# Approximate values from a learned model for real and hypothetical materials

[ML-r²SCAN] ErH₂ on top of ZnO (101̄0): interfacial energy = -4.0 J/m2